Rough figures, taken from calculations and perturbed at random

quartz-type GeO2, complex of F substituting for O and an extra H atom between lattice sites at nearest-neighbour separation
functional: approximate HSE06
position of the +2/0 level above the VBM: 3.73 eV

wurtzite GaN, complex of the Fe_Ga substitutional defect and Si substituting for Ga at nearest-neighbour separation
functional: approximate HSE06
binding energy with the Fermi level at the conduction band's bottom: 0.87 eV

bixbyite In2O3 (Ia-3), substitutional Zn on the In sublattice paired with Zr at an In site
functional: approximate HSE06
complex binding energy for total charge 0: 0.38 eV

β-Si3N4, vacant Si site immediately neighbouring substitutional Ti on the Si site
functional: approximate HSE06
remark: Ti_Si–v_Si(-4) may not be converged; Ti_Si–v_Si can rearrange into a lower defect; v_Si can rearrange into a lower defect
pair binding energy for a Fermi level at mid-gap: 0.66 eV